Estimates for ideal, clean interfaces

* DyH₂(111)/cubic ZnS(111)B stack: ML-r2SCAN+rVV10 (remark: this method failed a lab check: work of separation) work of separation 1.54 J m-2
* ZrGe₂(021)/PrCd(100) stack: ML-r2SCAN+rVV10 work of separation 2.55 J m-2
* NiAs(101̄1)/Ni₃Si(110) stack: ML-r2SCAN+rVV10 work of separation 3.69 J m-2
* BeF₂(101̄0)/TeO₂(100) stack: ML-r2SCAN+rVV10 work of separation 0.73 J m-2
* Cu₂GeTe₃(121)/Cr₂O₃(011̄2) stack: ML-r2SCAN+rVV10 (remark: this method failed a lab check: work of separation) work of separation 0.94 J m-2
* Co(0001) bonded to BeO(101̄0): ML-r2SCAN+rVV10 (remark: this method failed a lab check: a work of adhesion's change between two substrates) work of separation 0.87 J m-2
* AuZn(111)/Zr₅Te₄(100) stack: ML-r2SCAN+rVV10 work of separation 1.13 J m-2
* I41md NbAs(001) on Im-3m Ir3Ge7(110): ML-r2SCAN+rVV10 work of separation 3.79 J m-2
* Nb₃Te(111)/ε-GaSe(0001) stack: ML-r2SCAN+rVV10 (remark: this method failed a lab check: work of separation) work of separation 0.97 J m-2
* FePd(001)/Sr₂Nb₂O₇(010) stack: ML-r2SCAN+rVV10 (remark: this method failed a lab check: work of separation) work of separation 1.43 J m-2
* Sc₂O₂S(0001)/SrO(100) stack: ML-r2SCAN+rVV10 work of separation 0.66 J m-2
* Ta(110) bonded to Mo₂C(110): ML-r2SCAN+rVV10 (remark: this method has passed no lab check, and failed one on pairs that react) work of separation 4.7 J m-2